A fitted model's guesses for possibly hypothetical materials:

[ML-r²SCAN] TaNbSnTi in P-3m1, #164: ħω_p = 3.03 eV
[ML-r2SCAN+rVV10 with HSE06 band edges] YSb3Te6 in R-3m, #166, Y self-interstitial (remark: further charges may be stable): ε(1+/0) − E_v = 0.97 eV
[ML-r2SCAN+rVV10] C20H28K2O26Zn in C2/m, #12: average electron effective mass = 5.9 mₑ
[ML-r2SCAN+rVV10] Sb(SH)Se in Cm: average electron effective mass = 0.37 mₑ
[ML-r²SCAN] ordered SrFe2Ga0.5Al1.5 in R-3, #148: ΔE_f = -0.04 eV atom⁻¹
[ML-r2SCAN+rVV10] Sn2ZrS7 in C2/c, #15: ΔE_f = -0.76 eV atom⁻¹
[ML-r2SCAN+rVV10] LaPdSn2 in P4/nmm, #129, neutral Pd vacancy defect, Pd-rich conditions: defect formation energy = 1.45 eV
[ML-r²SCAN] Hf2Co3Si in P6_3/mmc, #194: bulk elastic modulus = 206 GPa
[ML-RPBE] LaNi2P2 in I4/mmm, #139, (1 0 3) surface: RPBE adsorption energy of H2O = -0.39 eV
[ML-r2SCAN with HSE06 band edges] ScGa on Ge (110) (remark: this method failed a lab check): Schottky barrier Φ_n = 0.45 eV
[ML-r²SCAN] Li6AgIn2 in Pnnm, #58: bulk elastic modulus = 28.1 GPa
[ML-r²SCAN] LuY3O6 in P6_3/mcm, #193: bulk elastic modulus = 147 GPa
[ML-r2SCAN on a learned potential's paths] Nb2SnC in P6_3/mmc, #194, migration of the Nb vacancy, path: the easiest: E_mig = 3.11 eV
[ML-r²SCAN] MgRuSb in P4/nmm, #129: ΔE_f = -0.32 eV atom⁻¹
[an ML model of the study of adsorption in HSE06+D4 (starting from r2SCAN's structures)] Cu4SnTe4 in P6_3mc, #186, (10-10) surface: E_ads of CO (HSE06+D4) = -0.74 eV
[ML-HSE] C20H36N4O10 in P-1: predicted E_gap = 5.66 eV
[ML-r²SCAN] NaK2Ho(PO4)2 in P-3m1, #164: bulk elastic modulus = 68 GPa
[ML-r2SCAN+rVV10] MgBe7Te8 in F-43m, #216: average linear thermal expansion coefficient at 300 K = 7.8 ppm/K
[ML-r²SCAN] Zn3Rh2GeO8 in C2/m, #12, (1 0 0) surface, from the bulk band edges: IP = 4.90 eV
[ML-r2SCAN+rVV10 with HSE06 band edges] tetragonal Na4OI2 (001)/trigonal SiO2 (10-10) interface: E_v(Na4OI2) - E_v(SiO2) = 4.04 eV
[ML-r²SCAN] Si-Y-Sc-Ti-O-N glass (cation ratio Si:Y:Sc:Ti = 37:28:20:15, N/(N+O) = 0.23) (remark: a learned potential made the glass): energy of formation (E_form) = -2.88 eV atom⁻¹
[ML-HSE] K2HgThO4 in P2/m, #10: predicted E_gap = 3.40 eV
[ML-r²SCAN] MgPt5As in P4/mmm, #123: shear elastic modulus = 79 GPa
[ML-r2SCAN+rVV10] Na14H16N4O3 in P-1, #2: average electron effective mass = 0.56 mₑ
[ML-r2SCAN+rVV10] Cs3Tb14Pu3Fe2I42 in P6_3mc, #186: hole mass = 18.6 mₑ
[ML-r2SCAN+rVV10] La2CdTe4 in P-3c1, #165: hole mass = 0.89 mₑ
[ML-HSE06 + spin-orbit coupling] GaAsSb (62.5% Sb)/In0.1875Al0.8125As0.8125Sb0.1875 heterostructure, coherently strained to (001)-oriented In0.3125Ga0.6875As (remark: this method failed a lab check): E_c(In0.1875Al0.8125As0.8125Sb0.1875) - E_c(GaAs0.375Sb0.625) = 0.15 eV
[ML-r²SCAN] CaZn2F6 in Cmme, #67, (0 4 1) surface: surface energy γ = 0.56 J m⁻²
[ML-r²SCAN] Ag2W2O7 in C2/m, #12, neutral O vacancy defect, O-rich conditions: defect formation energy = 4.02 eV
[ML-HSE] CdZn36Mn2PtTe40 in P1, #1, (1 -1 0) surface, from the bulk band edges: IP = 5.44 eV
[ML-r2SCAN+rVV10 with HSE06 band edges] TiAl (101) coating on CaMoO4 (001) (scheelite structure): Schottky barrier Φ_n = 0.48 eV
[ML-r2SCAN+rVV10 with HSE06 band edges] Au(001) on MoO3(100) (molybdite structure): Schottky barrier Φ_n = 0.41 eV